These calculated values have been blurred a little, so none is exact.

Next is a Σ3(111) grain boundary in Mo with C at interstitial site 1, where approximate r2SCAN (VASP, on a learned potential's structure, cutoff ev: 450, mesh ang: 32, semicore: True) puts the segregation energy per defect at about -2.02 eV.
Approximate HSE06 | Cu diffusing interstitially in diamond-cubic Ge (+1 charge state) (remark: The lowest form's or the saddle's largest moves, in the smaller cell and then in HSE06, add up to over 0.8 Å, so HSE06's value is less sure) | energy barrier for three-dimensional migration | 0.2 eV
For the binding energy (isolated defects minus complex) for neutral defects for a pair made of Zr on the Y site and Ca on the Y site (Zr_Y–Ca_Y) in bixbyite Y2O3, the approximate HSE06 value is about 4.56 eV.
For Sb replacing Si in atomic layer 2 of the interface between amorphous Ti0.50(Si,Ge)0.50 and Si0.5Ge0.5 (site 1, coordinated to 2 Ge and 2 Si, wide sample 7), approximate r2SCAN (VASP, relaxed) gives the segregation energy relative to the bulk as -1.79 eV.
In the case of the Ir Σ5(210) GB with S substituting for Ir at the expanded site, the segregation energy per defect from approximate r2SCAN (VASP, on a learned potential's structure, grain ang: 14, mesh ang: 32, relaxed ang: 10) is about -2.40 eV.
